# Machine-learning estimates for real and hypothetical materials (not simulated directly)

- a-Y$_{2}$O$_{3}$-Al$_{2}$O$_{3}$-Ta$_{2}$O$_{5}$-SiO$_{2}$ (18.3 mol% Al$_{2}$O$_{3}$, 7.7 mol% SiO$_{2}$ and 6.7 mol% Ta$_{2}$O$_{5}$, balance Y$_{2}$O$_{3}$): ML-HSE06 (remark: a learned potential made the glass) predicted bandgap with tail states 5.09 eV
- Si$_{3}$Ge$_{9}$C$_{2}$N$_{6}$ in Pnna, orthorhombic: ML-r²SCAN high-frequency dielectric constant 8.1
- Co$_{19}$Ta$_{16}$Ti$_{24}$Zr$_{41}$ metallic glass: ML-r²SCAN (remark: a learned potential made the glass; the modulus is about 15% above a fully relaxed glass's) elastic modulus 82 GPa
- MgBr$_{2}$(0001) on an AgGaS$_{2}$(110) substrate: ML-r²SCAN+rVV10 (remark: this method failed a lab check) ideal work of separation 0.17 J/m^2